Estimates, from a fitted model

ML-estimated atomic volume [Å³]
cesium sodium tantalum oxide (Cs3NaTa2O9) | 18.95
SnHfSe3 | 26.1
Zn2CoRh [Fm-3m] | 13.08
BaGeTeO6 | 14.51
Rb2Cr7Sn3O38 | 17.18
Pb2CoSe2ClO7F | 15.82
Sm2O2SiN2 | 13.96
copper aluminum gallium telluride (CuAl0.3Ga0.7Te2) | 27.0
KH5Se7SO5 | 17.07
monoclinic erbium lutetium nickel oxide (Er0.75Lu0.25NiO3) [P21/c, #14] | 10.54
Al3RbH12N2 | 12.37
WMoBiKO8 | 14.36
SAu | 21.0
Sc21Ta8Sn7C12 | 17.07
CsSb2PS10 | 27.0
La2Cr3O12 [C2/c] | 14.62